Estimated by a model fitted to DFT

{"compound": "GeO2", "space_group": "P42/mnm", "system": "Pt(i) [+2], rutile", "method": "estimated r2SCAN", "migration barrier [eV]": 1.22}
{"compound": "SiC", "system": "Sn_Si with a neighbouring V_Si in the -1 charge state, 4H", "method": "estimated r2SCAN", "long-range migration barrier [eV]": 3.87}
{"compound": "ZrO2", "space_group": "P42/nmc", "system": "Lu substituting Zr and migrating via a Zr vacancy carrying total charge -5, tetragonal", "method": "ML-predicted HSE06", "hopping barrier for long-range diffusion [eV]": 3.17}
{"compound": "InGaZnO4", "space_group": "P2/m", "system": "Ca_i(+2), ordered crystalline", "method": "surrogate r2SCAN", "long-range migration barrier [eV]": 1.1}